# Machine-learning estimates for real and hypothetical materials (not simulated directly)

crystal, symmetry, case, method, remark, result
triclinic C1 Hf4 O12 Ti1, "P-1, triclinic", -, ML-DD-r2SCANH with spin-orbit coupling, -, predicted band gap 5.34 eV
BaCO3(101)/SiGe(110) heterostructure, -, -, ML-r2SCAN+rVV10 with HSE06 band edges, -, valence band offset ΔEv (positive if lower in SiGe) -3.70 eV
trigonal Ag2 F6 Pd1, "P-31m, trigonal", -, ML-HSE06, -, high-frequency dielectric constant 4.02
Im-3m Nb(100) on P-4m2 AlGaAs2(001) [zincblende (100)], -, -, ML-r2SCAN+rVV10, this method failed a lab check, ideal work of separation 2.74 J/m^2
Ni2In3(0001) contact on LaCuOS(102), -, -, ML-r2SCAN+rVV10 with HSE06 band edges, this method failed a lab check, n-type barrier height 1.67 eV
triclinic C4 Ca4 Fe1, "P-1, triclinic", "neutral carbon vacancy, C-rich", ML-r2SCAN, -, formation enthalpy 1.60 eV
Ni3Ga on top of 4H-SiC(000-1), -, -, ML-r2SCAN with HSE06 band edges, this method failed a lab check, n-type barrier height 1.21 eV
Rb2HfF6, P-3m1, -, ML-r2SCAN, -, CBM effective mass 0.60 m0
YFeSi, P4/nmm, (001) surface, ML-r2SCAN, -, work function Φ 2.62 eV
monoclinic B3 Sc4(31-1), "C2/m, monoclinic", -, ML-r2SCAN, -, ΔE_H* (r2SCAN) -1.30 eV
PdGa5 on top of InAs(110), -, -, ML-r2SCAN, -, interface energy 0.42 J/m^2
Mn2Co13Sn2Pt3, R3m, -, ML-r2SCAN, -, formation energy per atom -0.10 eV per atom